crystal	symmetry	system	theory	IP [eV]
PbSe2	Pa-3	(100) surface	ML-r2SCAN+rVV10	4.41
MgSe	P-3m1	(0001) surface	ML-r2SCAN+rVV10	6.31
AlSi2O6	Pbcn	(110) surface	ML-DFT-r2SCAN	7.78
AlAsTe3	P21/m	(110) surface	ML-DFT-r2SCAN	5.18
Li2ScGe4RhO12	C2/c	(11-1) surface	ML-DFT-r2SCAN	5.65
NaLaMo2O8	I-4	(112) surface	ML-DFT-r2SCAN	7.53
B7H24N3	P212121	(100) surface	ML-r2SCAN+rVV10	7.44
Rb3BaCoHf4O12	P3m1	(0001) surface	ML-r2SCAN+rVV10	2.61